1. amorphous Zn45Ge26W19Co10 oxide: ML-r2SCAN+rVV10 (remark: a learned potential made the glass) density 5.49 g/cm^3
2. Hf4Sc3PN3 in #10: ML-r²SCAN E_f -1.44 eV/atom
3. amorphous (Al2O3)0.538(HfO2)0.262(TiO2)0.2: ML-r2SCAN with HSE06's shift (remark: a learned potential made the glass; this method failed a lab check) estimated E_Tauc 4.38 eV
4. amorphous (ZrO2)0.769(Y2O3)0.183(SiO2)0.047: ML-r2SCAN+rVV10 (remark: a learned potential made the glass) E-modulus 130 GPa
5. RbNbO(P2O7) in #14, V_{O}: an ML model of the study of a defect (r2SCAN, against HSE06's band edges) (remark: further charges may be stable) defect formation energy E_f (EF at midgap, most favorable chemical potentials) -0.13 eV
6. NbNiAs2 in Pnma: ML-r²SCAN electrical resistivity at 300 K 47 μΩ·cm
7. HfPd6Co in #123: ML-r²SCAN plasma frequency ωp 3.65 eV
8. Rh3IrS in Cmcm: ML-r²SCAN E_f -0.09 eV/atom
9. barium manganese trioxide in #148, at 300 K: ML-r2SCAN+U isotope-pure lattice thermal conductivity (LTC) 5.1 W/m-K
10. Ga2Ge2Se5 in #227, Cr_{Ga}: ML-r2SCAN+rVV10 with HSE06 band edges (remark: further charges may be stable) E(0/−1) - E_VBM 0.35 eV
11. Li6Nb5WOF35 in #1, carriers: holes: ML-HSE06 with spin-orbit coupling where it matters, averaged at 300 K HSE06 mean hole effective mass mh* 41 m₀
12. Ba(110)/YOF(0001): ML-r2SCAN+rVV10 with HSE06 band edges Schottky barrier Φn 0.95 eV